Hf (space group P6₃/mmc), Bi at infinite dilution; ML-DFT-r2SCAN; solution enthalpy referenced to the pure solute element: -0.21 eV